# Approximate values from a learned model for possibly hypothetical materials (not first-principles results)

crystal, space group, method, E_coh per atom [eV atom⁻¹]
molybdenum difluoride dioxide (MoO2F2), Cc, ML-r2SCAN+rVV10, 5.14
Ba3CaCu4O8, Pmmm, ML-r²SCAN, 4.80
Sc9Al3N2, P-3m1, ML-r²SCAN, 4.93
Zn8Ru, C2/m, ML-r²SCAN, 2.03
Ba3La3Ga2N2, Pm-3m, ML-r²SCAN, 4.03
BaScGe, P4/nmm, ML-r²SCAN, 4.01
CeNiCu, P4/mmm, ML-r²SCAN, 4.38
ordered HgTe0.5Se0.5, Pna21, ML-r2SCAN+rVV10, 1.83
NaP, F-43m, ML-r²SCAN, 2.54
AgNi3O8, C2/m, ML-r²SCAN, 3.96
YCuAl4Ge2, R-3m, ML-r²SCAN, 4.19
LaRuRhGa2, I-4m2, ML-r²SCAN, 4.99